Machine-learning estimates, not calculations

estimated r²SCAN+rVV10 predicts that the Mo2C (111)/Na (110) interface (remark: this method has passed no lab check, and failed one on pairs that react) has an ideal work of separation of 1.43 J m-2. estimated r²SCAN+rVV10 gives Cmc21 MoP2(111) on P-3m1 La2O3(0001) (remark: this method failed a lab check: work of separation) an ideal work of separation of 1.08 J m-2.